Values estimated by a neural network

When Si-doped hcp-Co at 550 K is calculated with ML-r²SCAN, the Gibbs free energy of grain boundary segregation is -0.3 eV.